# Output of a DFT surrogate

Rb2HfI2Cl4 in I4/mmm, (105) surface, from the bulk band edges by ML-r2SCAN+rVV10 → ionization potential 6.59 eV
Ac2NiO5 in C2/c, (130) surface, from the bulk band edges by ML-r2SCAN+U → ionization potential 5.26 eV
AgAlSe2 (312) in I-42d, no. 122, from the bulk band edges by ML-HSE06 → ionization potential 6.47 eV
K3Li3P2 in P3m1, (10-10) surface, from the bulk band edges by ML-r2SCAN → ionization potential 2.20 eV
Ba3YSb3 in P21/c, (001) surface, from the bulk band edges by ML-HSE06 → ionization potential 3.25 eV
As2Ba3F3Mg3O12P (010) in Cc, no. 9, from the bulk band edges by ML-r2SCAN → ionization potential 6.67 eV
CuPSe2 (110) in I-42d, no. 122, from the bulk band edges by ML-HSE06 → ionization potential 5.58 eV
As4Ca3Si2 (001) in C2/c, no. 15, from the bulk band edges by ML-r2SCAN+rVV10 → ionization potential 4.47 eV
AsBiO3 (010) in P21/c, no. 14, from the bulk band edges by ML-r2SCAN+rVV10 → ionization potential 5.73 eV
AlAuGeS4 (110) in I-4, no. 82, from the bulk band edges by ML-HSE06 → ionization potential 6.92 eV
Ba3Zr2O7 in I4/mmm, (001) surface, from the bulk band edges by ML-HSE06 → ionization potential 4.68 eV
Ca3OSi (100) in Pnma, no. 62, from the bulk band edges by ML-r2SCAN+rVV10 → ionization potential 1.75 eV
CdPdHf2O7 in Cmcm, (101) surface, from the bulk band edges by ML-r2SCAN → ionization potential 6.54 eV
Be2Se3Zn (010) in Cc, no. 9, from the bulk band edges by ML-r2SCAN → ionization potential 5.98 eV
SmFeO3 in Pnma, (001) surface, from the bulk band edges by ML-HSE06 (remark: 4f levels left out) → ionization potential 6.36 eV
(H3O)MgCl3 in Pnma, (210) surface, from the bulk band edges by ML-r2SCAN+rVV10 → ionization potential 8.02 eV
N4SiSr2Ti (100) in Pca21, no. 29, from the bulk band edges by ML-HSE06 → ionization potential 4.02 eV
AgNa2P (410) in F-43m, no. 216, from the bulk band edges by ML-HSE06 → ionization potential 2.76 eV
O8Pd3Sr2 (100) in P-1, no. 2, from the bulk band edges by ML-r2SCAN → ionization potential 3.21 eV
AlMnNaO4 (031) in Pmmn, no. 59, from the bulk band edges by ML-r2SCAN → ionization potential 6.16 eV
As2Ni2O8Sr (010) in P-1, no. 2, from the bulk band edges by ML-r2SCAN+U → ionization potential 7.05 eV
O6TiV2 (201) in P42/mnm, no. 136, from the bulk band edges by ML-r2SCAN+U → ionization potential 6.29 eV
IrNiO6Sr3 (11-1) in C2/c, no. 15, from the bulk band edges by ML-HSE06 → ionization potential 3.25 eV
C10H11MnO3 (10-1) in P21/m, no. 11, from the bulk band edges by ML-HSE06 → ionization potential 5.84 eV